Estimates for ideal, clean interfaces

* Bi$_{2}$O$_{2}$Se(103)/LiAlGe(110): ML-estimated r2SCAN+rVV10 work of separation 1.4 J/m²
* InF$_{3}$(10$\bar{1}$4)/ScTaO$_{4}$(110): ML-estimated r2SCAN+rVV10 work of separation 2.3 J/m²
* Imma Zn2SnO4(100) [spinel (110)] on Pnma LaYO3(001): ML-estimated r2SCAN+rVV10 work of separation 2.1 J/m²
* LaMg(111)/Tc(0001): ML-estimated r2SCAN+rVV10 work of separation 2.9 J/m²
* PdGa(111)/RbLuO$_{2}$(0001): ML-estimated r2SCAN+rVV10 (remark: this method failed a lab check: work of separation) work of separation 0.6 J/m²
* PtP$_{2}$(100)/AlGaAs$_{2}$(100) [zincblende (110)]: ML-estimated r2SCAN+rVV10 work of separation 1.7 J/m²
* ScF$_{3}$(110)/cubic PbTiO$_{3}$(110): ML-estimated r2SCAN+rVV10 work of separation 2 J/m²
* I4mm Pb2ZrTiO6(100) [perovskite (110)] on F-43m ZnSe(110): ML-estimated r2SCAN+rVV10 work of separation 0.8 J/m²
* Zr$_{3}$O(0001)/SrAg$_{5}$(0001): ML-estimated r2SCAN+rVV10 work of separation 3 J/m²
* SrSe(100)/NaI(100): ML-estimated r2SCAN+rVV10 work of separation 0.6 J/m²
* C2/m SrBi2O4(100) on Fm-3m SnTe(110): ML-estimated r2SCAN+rVV10 work of separation 0.4 J/m²
* Ta$_{2}$Si(112)/Ni(111): ML-estimated r2SCAN+rVV10 work of separation 4.7 J/m²
* Nb$_{5}$Ge$_{3}$(110)/LaH$_{2}$(110): ML-estimated r2SCAN+rVV10 work of separation 1.8 J/m²
* Mg(0001)/YAlO$_{3}$(001) interface: ML-estimated r2SCAN+rVV10 (remark: this method failed a lab check: a work of adhesion's change between two substrates) work of separation 1 J/m²
* Ti$_{2}$O$_{3}$(11$\bar{2}$0)/hexagonal La(0001): ML-estimated r2SCAN+rVV10 work of separation 1.9 J/m²
* Fd-3m LaNi2(110) on C2/c Ta6S(001): ML-estimated r2SCAN+rVV10 work of separation 3.9 J/m²
* Fm-3m Pd(111) on P-43m Cu3TaS4(110): ML-estimated r2SCAN+rVV10 (remark: this method failed a lab check: work of separation) work of separation 1.4 J/m²
* I-42d CuGaSe2(110) on F-43m ScAuSn(110): ML-estimated r2SCAN+rVV10 work of separation 1.3 J/m²
* Cu$_{3}$Au(111)/NaCl(110) interface: ML-estimated r2SCAN+rVV10 (remark: this method failed a lab check: a work of adhesion's change between two substrates) work of separation 0.6 J/m²
* ZrGe(001)/HfS$_{3}$(001): ML-estimated r2SCAN+rVV10 (remark: this method failed a lab check: work of separation) work of separation 1 J/m²
* cubic TaN(100)/hexagonal CdS(11$\bar{2}$0): ML-estimated r2SCAN+rVV10 (remark: this method failed a lab check: work of separation) work of separation 1.1 J/m²
* CuAl(001)/LiAlGe(110): ML-estimated r2SCAN+rVV10 (remark: this method failed a lab check: work of separation) work of separation 2 J/m²
* Ta$_{2}$C(01$\bar{1}$1)/ZrIr$_{3}$(110): ML-estimated r2SCAN+rVV10 work of separation 5.6 J/m²
* LiPd(10$\bar{1}$0)/Pd$_{3}$B(001): ML-estimated r2SCAN+rVV10 work of separation 2.9 J/m²